ML-DFT-r2SCAN gives Ba3Zn4Cu2 (C2/m) a ΔH$_{f}$ of -0.13 eV atom⁻¹.
ML-DFT-r2SCAN predicts that AmCs$_{2}$O$_{4}$ (I4/mmm, tetragonal) has an incompressibility of 44.6 GPa.
ML-r2SCAN+rVV10 predicts that amorphous Ge$_{33}$As$_{41}$Se$_{26}$ (at.%) (remark: a learned potential made the glass) has an energy of formation ΔE$_{f}$ of 0.00 eV atom⁻¹.
ML-DFT-r2SCAN gives the (11$\bar{2}$2) surface of InZr$_{5}$Sb$_{3}$ (P6$_{3}$/mcm, hexagonal) a work function Φ of 3.87 eV.